Rough figures, taken from calculations and perturbed at random

Crystal  Space group  Case  Theory  Transition level above valence band (+1/-1) [eV]
monoclinic HfO2  No. 14  vacancy–In complex (V_O–In_Hf)  approximate HSE06  3.61